Estimates from a network trained on simulations for known or invented materials (not simulated directly)

Calculations on an OsB<sub>2</sub>/diamond(111) Schottky junction with ML-r2SCAN with HSE06 band edges (remark: this method failed a lab check) yield an electron barrier of 4.62 eV. Calculations on an orthorhombic K<sub>2</sub>C<sub>2</sub>O<sub>4</sub>(041) slab (space group Pbam) with ML-r2SCAN+U yield an ionization potential of 5.24 eV. With ML-r2SCAN+rVV10, we obtain for amorphous Cu68C21H7N4 at 2.433 g/cm³ (remark: a learned potential made the glass) a formation energy of 0.43 eV/atom. Calculations on tetragonal Cs<sub>2</sub>TaI<sub>5</sub>Cl (space group I4mm) with ML-r²SCAN yield a bulk modulus of 10.1 GPa. With ML-r2SCAN+rVV10, we obtain for amorphous Co75Hf16Sc9 oxide (remark: a learned potential made the glass) a density of 6.42 g/cm³. With ML-r2SCAN+rVV10, we obtain for Pbam Bi2Al4O9(010) on Cmcm CaAg(111) (remark: this method failed a lab check) a work of separation of 1.79 J/m². Calculations on tetragonal K<sub>2</sub>PuH<sub>6</sub> (space group P4<sub>2</sub>/mnm) with ML-r²SCAN yield an electron effective mass of 6.7 m_e. With ML-HSE, we obtain for ScSbO3 (space group R-3) a predicted band gap of 3.84 eV. With ML-r2SCAN+rVV10, we obtain for a rhombohedral Ag<sub>3</sub>WO<sub>3</sub>F<sub>3</sub>(10-14) slab (space group R3) (from the bulk band edges) an ionization potential of 6.43 eV. With ML-r²SCAN, we obtain for crystalline W<sub>3</sub>YN<sub>4</sub> on an a-ZrO<sub>2</sub> substrate (remark: a learned potential made the glass; this method failed a lab check) an effective work function of 3.80 eV. Calculations on a strontium atom occupying a cadmium lattice site in rhombohedral CdGa<sub>4</sub>As<sub>4</sub>S (space group R3m) with ML-r2SCAN+rVV10 with HSE06 band edges (remark: further charges may be stable) yield a transition level above valence band (0/-1) of 1.65 eV. Calculations on a pair of Sb_Te and Te_Sb antisite defects in orthorhombic Sb<sub>2</sub>Te<sub>3</sub> (space group Pnma) (charge: 0) with ML-r2SCAN+rVV10 yield an energy to exchange two nearby atoms of 0.90 eV.